Machine-learning estimates, not calculations

hexagonal MgB2 (10-11)/tetragonal MoSi2 (101) by ML-estimated r2SCAN+rVV10 => work of separation 4 J/m2
Fm-3m LaBi(100) on Pnma ZrPtGe(001) by ML-estimated r2SCAN+rVV10 => work of separation 1.8 J/m2
cubic InSb (111)A/α-B6O (0001) by ML-estimated r2SCAN+rVV10 => work of separation 1.9 J/m2
B2 NdZn (110)/orthorhombic Sc2S3 (001) by ML-estimated r2SCAN+rVV10 (remark: this method failed a lab check: work of separation) => work of separation 1.6 J/m2
cubic NiAl (110)/cubic AlP (110) by ML-estimated r2SCAN+rVV10 (remark: this method failed a lab check: work of separation) => work of separation 1.5 J/m2
hexagonal HfB2 (10-11)/tetragonal Hf2Ge (101) by ML-estimated r2SCAN+rVV10 => work of separation 3.6 J/m2
orthorhombic Sc2Se3 (001)/cubic TlBr (110) by ML-estimated r2SCAN+rVV10 => work of separation 0.7 J/m2
fcc Cu (100)/cubic HfB12 (111) by ML-estimated r2SCAN+rVV10 => work of separation 4.1 J/m2
bcc Cr (100)/monoclinic Al2O3 (100) by ML-estimated r2SCAN+rVV10 (remark: this method failed a lab check: work of separation) => work of separation 1.3 J/m2
P-6m2 TaN(10-10) on C2/m Al2O3(100) by ML-estimated r2SCAN+rVV10 (remark: this method failed a lab check: work of separation) => work of separation 2 J/m2
rutile-type IrO2 (110)/cubic ZrO2 (111) by ML-estimated r2SCAN+rVV10 (remark: this method failed a lab check: work of separation) => work of separation 1.8 J/m2
orthorhombic Pd3B (010)/rhombohedral RhF3 (01-12) by ML-estimated r2SCAN+rVV10 (remark: this method failed a lab check: work of separation) => work of separation 1.8 J/m2
tetragonal CoSn2 (101)/rutile-type IrO2 (110) by ML-estimated r2SCAN+rVV10 => work of separation 2.1 J/m2
kesterite-type Cu2ZnSnS4 (001)/cubic PbTiO3 (100) by ML-estimated r2SCAN+rVV10 => work of separation 1.2 J/m2
P-31c Ti3O(10-10) on P-31m CaSb2O6(11-20) by ML-estimated r2SCAN+rVV10 (remark: this method failed a lab check: work of separation) => work of separation 4.8 J/m2
Pm-3m LiTl(111) on R-3m Y2C(0001) by ML-estimated r2SCAN+rVV10 => work of separation 1.8 J/m2
orthorhombic VB (010)/tetragonal CuGaS2 (103) by ML-estimated r2SCAN+rVV10 (remark: this method failed a lab check: work of separation) => work of separation 2.6 J/m2
orthorhombic TiGe2 (111)/monoclinic SrNb2O6 (011) by ML-estimated r2SCAN+rVV10 (remark: this method failed a lab check: work of separation) => work of separation 0.7 J/m2
P6322 Ni3N(0001) on P63/mmc Ti2GaN(0001) by ML-estimated r2SCAN+rVV10 => work of separation 6 J/m2
monoclinic La2SiO5 (100)/orthorhombic TlF3 (101) by ML-estimated r2SCAN+rVV10 => work of separation 1.9 J/m2
orthorhombic Cu3Sn (021)/hexagonal ZrB2 (10-11) by ML-estimated r2SCAN+rVV10 => work of separation 2.8 J/m2
Pt (001)/OsB2 (210) interface by ML-estimated r2SCAN+rVV10 (remark: this method has passed no lab check, and failed one on pairs that react) => work of separation 4.1 J/m2
tetragonal TaMoN (001)/tetragonal AgLaOS (001) by ML-estimated r2SCAN+rVV10 (remark: this method failed a lab check: work of separation) => work of separation 1.2 J/m2
orthorhombic WTe2 (001)/stannite-type Cu2CdSnTe4 (101) by ML-estimated r2SCAN+rVV10 (remark: this method failed a lab check: work of separation) => work of separation 0.3 J/m2